Ba7PbNb16O48 in C2/c | ML-r2SCAN | net magnetic moment: 0.00 μB/atom
ZnBe2 in Fd-3m | ML-r2SCAN | volume: 9.7 Å³/atom
Y3Fe7Mg2 in R-3m | ML-r2SCAN | log moment slope with log volume: 0.8
Te14H24CuKN2O6Bi2 in P-1 | ML-HSE06 | estimated least direct gap with spin-orbit coupling: 1.3 eV